Li12Al3BSe12(001) slab (Amm2) | ML-r2SCAN meta-GGA | ionization potential 5.4 eV